{"formula": "tetragonal BaSm2PtO5", "sg": "P4/mbm, No. 127", "case": "O-site Cl", "xc": "ML-DD-RSH-CAM", "remark": "further charges may be stable; 4f levels left out", "charge-state transition level (0/-) referenced to the VBM [eV]": 3.78}
{"formula": "Imm2 Cu2GeTe3 (010)/Fm-3m CaS (100) contact", "xc": "ML-r2SCAN+rVV10 with HSE06 band edges", "remark": "this method failed a lab check", "φ_Bn [eV]": 1.88}
{"formula": "bilayer CuS", "xc": "ML-r2SCAN+rVV10", "remark": "this method failed a lab check", "interlayer separation energy [J m-2]": 0.382}
{"formula": "body-centered cubic tungsten", "case": "Pt at infinite dilution", "xc": "ML-DFT-r2SCAN", "E_sol relative to the pure solute element [eV]": 0.93}
{"formula": "single-layer arsenene/Pb (111)", "xc": "ML-r2SCAN+rVV10", "unrelaxed work of separation W_sep [J m-2]": 0.41}
{"formula": "amorphous Si39Mn31Y18Al12 oxide", "xc": "ML-DFT-r2SCAN", "remark": "a learned potential made the glass", "ΔE_form [eV per atom]": -2.76}
{"formula": "monoclinic C12H13NOS", "sg": "P2_1, No. 4", "case": "H hopping between interstitial positions, ion charge: 2, path: the easiest", "xc": "ML-r2SCAN+rVV10 on a learned potential's paths", "E_m [eV]": 0.50}
{"formula": "(0 0 1)-oriented tetragonal MnPd9Sb2 surface", "sg": "P4/mmm, No. 123", "xc": "ML-BEEF-vdW, on RPBE's structures", "H adsorption energy (BEEF-vdW) [eV]": -0.28}
{"formula": "interface between Hf (0001) and Si3N4 (10−10) (β-silicon nitride type)", "xc": "ML-r2SCAN+rVV10", "remark": "this method failed a lab check", "work of separation (WoS) [J m-2]": 3.90}
{"formula": "(1 0 1)-oriented tetragonal W2CrIr9 surface", "sg": "P4/mmm, No. 123", "xc": "ML-DFT-r2SCAN", "work function Φ [eV]": 4.72}
{"formula": "Bi(0001) on BaF2(111) (fluorite structure)", "xc": "ML-r2SCAN+rVV10 with HSE06 band edges", "φ_Bn [eV]": 3.86}
{"formula": "K5Au(CN)4", "sg": "P21", "xc": "ML-r2SCAN and r2SCAN+rVV10", "static dielectric constant κ": 6.02}